* VSb2 on β-Ga2O3(-201): ML-r2SCAN with HSE06 band edges (remark: this method failed a lab check) electron barrier 0.35 eV
* interface of In$_x$Ga$_{1-x}$As (x = 0.25) with In$_{0.1875}$Al$_{0.8125}$As$_{0.9375}$P$_{0.0625}$ on GaAs(001): ML-HSE06 with spin–orbit coupling (remark: this method failed a lab check) hole barrier from the first layer into the second 0.51 eV
* film of largely disordered Lu$_3$Nb on a-Al$_2$O$_3$: ML-DFT (r2SCAN) (remark: a learned potential made the glass; this method failed a lab check) effective work function 3.31 eV
* Ba$_3$As$_{14}$(001) covered by BaSb$_2$O$_6$(10$\bar{1}$2): ML-r2SCAN+rVV10 with HSE06 band edges valence offset (film less substrate) -2.93 eV